Calculated results with some random noise added

| Crystal | Case | Functional | Remark | Binding energy (positive if they attract) (Fermi level at the host's own trapped hole's level) [eV] |
|---|---|---|---|---|
| baddeleyite-type HfO2 | Al on the Hf sublattice immediately neighbouring Si at a site normally held by Hf | approximate HSE06 | the host may rearrange around Al_Hf–Si_Hf(+2); the host may rearrange around Al_Hf(+1) | 0.76 |